* (001) LiLu<sub>6</sub>Mn<sub>2</sub>S<sub>12</sub> surface (P-1): ML-r2SCAN+rVV10 ionization energy 5.30 eV
* (311) N surface (Fd-3m): ML-DFT-r2SCAN ionization energy 8.44 eV
* (0001) Mn<sub>13</sub>Ge<sub>2</sub>Br<sub>24</sub> surface (P-31c): ML-r2SCAN+U+rVV10 ionization energy 5.96 eV
* KI (Pm-3m), (210) surface: ML-DFT-r2SCAN ionization energy 5.52 eV